Compound  Space group  Theory  Result
cubic ordered Ga$_{0.875}$In$_{0.125}$As  F$\bar{4}$3m  ML-r²SCAN  mean linear thermal expansion at 300 K 6.6 ppm/K
orthorhombic Rh$_{7}$PtCo$_{6}$Fe$_{2}$  Amm2  ML-r²SCAN, quasi-harmonic to first order  mean linear thermal expansion at 300 K by r2SCAN 10.4 10⁻⁶/K
HfZrTiVCo4  R-3m  ML-r²SCAN, quasi-harmonic to first order  mean linear thermal expansion at 300 K by r2SCAN 7.6 10⁻⁶/K
cubic In$_{2}$Cd$_{9}$Ca$_{3}$Te$_{13}$S  P$\bar{4}$3m  ML-r²SCAN+rVV10  mean linear thermal expansion at 300 K 5.0 ppm/K
rhombohedral ZnMnCrV$_{2}$  R3m  ML-r²SCAN, quasi-harmonic to first order  mean linear thermal expansion at 300 K by r2SCAN 12.4 10⁻⁶/K
trigonal Ir$_{2}$V$_{6}$Tl$_{4}$Ho$_{5}$  P321  ML-r²SCAN  mean linear thermal expansion at 300 K 10.5 ppm/K
Ga4Ni  I4/mmm  ML-r²SCAN, quasi-harmonic to first order  mean linear thermal expansion at 300 K by r2SCAN 18.3 10⁻⁶/K
Mg2Ti20Mn2Co3Sb11  R-3m  ML-r²SCAN  mean linear thermal expansion at 300 K 11.1 ppm/K
Sr2AlFe7Si4  Imm2  ML-r²SCAN, quasi-harmonic to first order  mean linear thermal expansion at 300 K by r2SCAN 11.0 10⁻⁶/K
orthorhombic Y$_{2}$Sc$_{2}$HgSbPt$_{4}$  Cmc2$_{1}$  ML-r²SCAN, quasi-harmonic to first order  mean linear thermal expansion at 300 K by r2SCAN 11.0 10⁻⁶/K
cubic Rh$_{3}$HfC  Pm$\bar{3}$m  ML-r²SCAN+rVV10, quasi-harmonic to first order  mean linear thermal expansion at 300 K by r2SCAN 8.8 10⁻⁶/K
cubic Au$_{7}$Pd$_{2}$Ga$_{27}$Tb$_{8}$  Im$\bar{3}$m  ML-r²SCAN, quasi-harmonic to first order  mean linear thermal expansion at 300 K by r2SCAN 14.7 10⁻⁶/K
trigonal Ti$_{3}$O  P$\bar{3}$1c  ML-r²SCAN  mean linear thermal expansion at 300 K 7.4 ppm/K
orthorhombic Ca$_{9}$P$_{6}$RhN$_{2}$  Pnma  ML-r²SCAN, quasi-harmonic to first order  mean linear thermal expansion at 300 K by r2SCAN 12.6 10⁻⁶/K
orthorhombic ZrZnN$_{2}$  Pna2$_{1}$  ML-r²SCAN, quasi-harmonic to first order  mean linear thermal expansion at 300 K by r2SCAN 4.3 10⁻⁶/K
tetragonal CoLaGe$_{3}$  I4mm  ML-r²SCAN  mean linear thermal expansion at 300 K 12.1 ppm/K